Task: estimate the ML-r²SCAN+rVV10 result for germanium-tellurium-sulfur glass (7 at.% Ge, 61 at.% Te and 32 at.% S) (remark: a learned potential made the glass).
Answer: density ρ 4.77 g/cm3

Task: estimate the ML-r²SCAN+rVV10 result for Sr20La18.7Y3.5Ta1.3O56.5 glass (remark: a learned potential made the glass).
Answer: density ρ 5.36 g/cm3

Q: What does ML-r²SCAN+rVV10 give for amorphous Ga39Sn37Bi24 oxide (remark: a learned potential made the glass)?
A: The density ρ is 6.65 g/cm3.

Q: What does ML-r²SCAN+rVV10 give for Zr11.7Sn11.3Ga6.7In5.7O64.6 glass (remark: a learned potential made the glass)?
A: The density ρ is 6.00 g/cm3.

Task: estimate the ML-r²SCAN+rVV10 result for amorphous Ge69Nb24Ti7 oxide (remark: a learned potential made the glass).
Answer: density ρ 3.77 g/cm3

Q: What does ML-r²SCAN+rVV10 give for K19.3Si19.3Al5.3O56.1 glass (remark: a learned potential made the glass)?
A: The density ρ is 2.34 g/cm3.

Task: estimate the ML-r²SCAN+rVV10 result for amorphous Ge20Sn12Se68 (remark: a learned potential made the glass).
Answer: density ρ 4.46 g/cm3

Task: estimate the ML-r²SCAN+rVV10 result for amorphous Si70Ba20Zn10 oxide (remark: a learned potential made the glass).
Answer: density ρ 3.28 g/cm3